Estimates, from a fitted model

For each compound: ML-estimated Debye temperature [K]; ML-estimated polycrystalline bulk modulus [GPa]; ML-estimated Young's modulus [gigapascals]
LuPd4Bi2: 169 110 77
Mn0.4Co0.6Ni2Sb: 265 150 117
ScMnAsO: 336 80 103
Si20EuNb2 (Fd-3m): 496 110 160
Bi2Mo3: 224 100 122
N71Si29: 989 170 303
BaBi2: 142 37 44.6
InOs3: 256 270 236